| formula | symmetry | functional | remark | result |
|---|---|---|---|---|
| Si11Sb13Se45Te31 glass | - | ML-r²SCAN+D3 | a learned potential made the glass | per-atom formation energy -0.13 eV atom⁻¹ |
| Na2CuRhF7 | Pnma | ML-r²SCAN+U | - | ΔEf -2.32 eV atom⁻¹ |